Estimates for ideal, clean interfaces

Within surrogate r2SCAN+rVV10, the rhombohedral Pt2Te3(0001)/hexagonal Sc5Si3(0001) interface is found to have a work of separation of 1.71 J/m².

Within surrogate r2SCAN+rVV10, the hexagonal Ru7B3(10-10)/monoclinic TaSb2(10-1) interface is found to have a work of separation of 2.7 J/m².

the tetragonal CrO2(101)/hexagonal InN(11-20) interface was studied in surrogate r2SCAN+rVV10 (remark: this method failed a lab check: work of separation), where its work of separation equals 1.51 J/m².

Within surrogate r2SCAN+rVV10, Pnma ZrGe(001) on I4/m Hf5Te4(110) is found to have a work of separation of 1.42 J/m².

the B2 HoMg(110)/bcc Mo(110) interface was studied in surrogate r2SCAN+rVV10, where its work of separation equals 3.12 J/m².

Fd-3m SrPd2(100) on I-42d ZnGeP2(100) was studied in surrogate r2SCAN+rVV10 (remark: this method failed a lab check: work of separation), where its work of separation equals 2.66 J/m².

Within surrogate r2SCAN+rVV10, the L21 Co2FeAl(110)/monoclinic NbSe3(001) interface is found to have a work of separation of 1.87 J/m².

the L21 Co2FeAl(100)/orthorhombic CaSO4(001) interface was studied in surrogate r2SCAN+rVV10 (remark: this method failed a lab check: work of separation), where its work of separation equals 0.6 J/m².

Within surrogate r2SCAN+rVV10, the tetragonal CuGaSe2(110)/orthorhombic Sr2PdO3(001) interface is found to have a work of separation of 0.57 J/m².

Within surrogate r2SCAN+rVV10, the cubic LuS(100)/rock-salt NdS(100) interface is found to have a work of separation of 0.8 J/m².

P-31m Li2ZrF6(10-11) on P-31m CdAs2O6(10-11) was studied in surrogate r2SCAN+rVV10, where its work of separation equals 0.98 J/m².

the monoclinic CuAl(001)/β-KBiS2(10-14) interface was studied in surrogate r2SCAN+rVV10 (remark: this method failed a lab check: work of separation), where its work of separation equals 1.15 J/m².

the bcc Mo(100)/rock-salt NaH(100) interface was studied in surrogate r2SCAN+rVV10 (remark: this method failed a lab check: work of separation), where its work of separation equals 1.24 J/m².

the cubic ScPt3(111)/cubic LaMg(100) interface was studied in surrogate r2SCAN+rVV10, where its work of separation equals 3.25 J/m².

P4/nmm InBi(001) on Pm-3m ScPt3(100) was studied in surrogate r2SCAN+rVV10, where its work of separation equals 2.63 J/m².

Within surrogate r2SCAN+rVV10, the bcc V(100)/chalcopyrite MgGeP2(100) interface (remark: this method failed a lab check: work of separation) is found to have a work of separation of 3.56 J/m².